Surrogate-model predictions

A complex of a vacant O site and interstitial Zn in B4 ZnO was studied in estimated HSE06, where its binding energy of the +4 complex equals -1.57 eV.
The C_O-Mn_Al pair in α-Al2O3 was studied in surrogate HSE06, where its energy released by the reaction C_O(+1) + Mn_Al(0) → C_O–Mn_Al(+1) equals 2.03 eV.
Within surrogate HSE06, B on C's site next to interstitial Fe in 4H-SiC is found to have a binding energy (positive if they attract) (between neutral defects) of 2.6 eV.
An extra H atom between lattice sites immediately neighbouring Ni at an interstitial site in zinc-blende GaAs was studied in surrogate HSE06, where its binding energy (positive if they attract) (H_i(+1) + Ni_i(0) → H_i–Ni_i(+1)) equals 0.39 eV.
Within ML-predicted HSE06, F at an O site next to Y on the Ge site in argutite (GeO2) is found to have a binding energy of the pair in charge state +1 of 0.67 eV.
Within surrogate HSE06, the Co_i defect with H at an interstitial site as its nearest neighbour in 2H-WS2 (space group P63/mmc) is found to have a binding energy of the complex formed via Co_i(+1) + H_i(+1) → Co_i–H_i(+2) of -0.24 eV.
Within surrogate HSE06, Ca substituting for Mo next to P in place of one Mo atom in bulk 2H-MoS2 is found to have a E_B (neutral) of 1.06 eV.
The C_Hf-Nb_Hf pair in polar orthorhombic HfO2 was studied in ML-estimated HSE06, where its complex binding energy, C_Hf(-4) + Nb_Hf(-3) → C_Hf–Nb_Hf(-7) equals -0.17 eV.
Al on the Ga sublattice next to B substituting for Ga in crystalline InGaZnO4, with Ga and Zn ordered in rows was studied in ML-HSE06, where its fixed-charge binding energy for Al_Ga(0) + B_Ga(0) → Al_Ga–B_Ga(0) equals 0.03 eV.
Within ML-predicted HSE06, phosphorus replacing a boron atom paired with a beryllium atom at an interstitial site in bulk hexagonal BN is found to have a charge-neutral pair binding energy of 2.46 eV.
A nearest-neighbor pair of Ca in place of one In atom and a Ca atom occupying an In site in bixbyite In2O3 was studied in ML-predicted HSE06, where its reaction energy gain for Ca_In(-1) + Ca_In(0) → Ca_In–Ca_In(-1) equals 0.33 eV.
Within surrogate HSE06, the nearest-neighbour configuration of Be occupying one Ge site and an extra H atom between lattice sites in diamond-cubic Ge (space group Fd-3m) is found to have a binding energy (attraction positive) for Be_Ge(-2) + H_i(+1) → Be_Ge–H_i(-1) of 1.12 eV.
Within ML-predicted HSE06, As substituting for Ga paired with F on the P site in zinc-blende GaP (space group F-43m) is found to have a binding energy of the pair in charge state +2 of 1.35 eV.
Within estimated HSE06, C on N's site next to Na on Al's site in wurtzite AlN is found to have an energy released by the reaction C_N(+3) + Na_Al(+1) → C_N–Na_Al(+4) of 5.22 eV.
C on O's site next to Sn on Zr's site in monoclinic ZrO2 (space group P21/c) was studied in ML-predicted HSE06, where its fixed-charge binding energy (q = +6) equals 0.07 eV.
N on O's site next to Re on Cu's site in cuprite Cu2O was studied in ML-HSE06, where its E_B (neutral) equals 2.01 eV.
The Ga_i defect in the first coordination shell of an interstitial K atom in wurtzite GaN was studied in ML-estimated HSE06, where its binding energy (attraction positive) for Ga_i(+1) + K_i(+1) + 2 e⁻ → Ga_i–K_i(0) equals 0.28 eV.
A complex of a Cr_i interstitial and an extra, interstitial sodium atom in zinc-blende SiGe (space group F-43m) (an ordered alloy) was studied in surrogate HSE06, where its pair binding energy (Cr_i(+1) + Na_i(+1) → Cr_i–Na_i(+2)) equals -0.07 eV.
O on Si's site next to Sn on Si's site in diamond cubic Si (space group Fd-3m) was studied in ML-estimated HSE06, where its binding energy with the Fermi level at mid-gap equals 0.77 eV.
A complex of a C_O substitution and F replacing an O atom in B1 MgO was studied in surrogate HSE06, where its binding energy (positive if they attract) (between neutral defects) equals 3.68 eV.
Within ML-estimated HSE06, Se on the O sublattice with C substituting for Si as its nearest neighbour in alpha-quartz SiO2 is found to have a binding energy for C_Si(0) + Se_O(+1) → C_Si–Se_O(+1) of 1.51 eV.
Within ML-estimated HSE06, sulfur on the oxygen site next to an extra, interstitial chlorine atom in wurtzite BeO (space group P63mc) is found to have an energy gain upon S_O(0) + Cl_i(0) → S_O–Cl_i(0) of 0.73 eV.
Within ML-HSE06, the first-neighbour pair formed by Te on the O sublattice and one Y atom in place of a host Hf atom in Hf0.5Zr0.5O2 in hafnia's polar orthorhombic form, with Hf and Zr in alternate (001) planes is found to have a pair binding energy (Te_O(+2) + Y_Hf(-1) → Te_O–Y_Hf(+1)) of 0.65 eV.
Hf substituting for Sn paired with a Mo_Sn substitution in rutile SnO2 was studied in estimated HSE06, where its binding energy (positive if they attract) (Hf_Sn(0) + Mo_Sn(+2) → Hf_Sn–Mo_Sn(+2)) equals 0.2 eV.